Estimated by a model fitted to DFT

{"formula": "m-HfO2", "case": "Zr-on-Hf substitution paired with Nb on the Hf sublattice at nearest-neighbour distance", "xc": "surrogate HSE06", "binding energy of the neutral pair [eV]": 0}